| compound | space group | system | functional | remark | result |
|---|---|---|---|---|---|
| Al3CaN4 | P3m1 | (11-22) surface | ML-r2SCAN | - | surface energy 1.43 J/m2 |
| Fm-3m SrO(100) on P-1 CaGe2O5(010) | - | - | ML-r2SCAN+rVV10 | this method failed a lab check | work of separation 0.92 J/m² |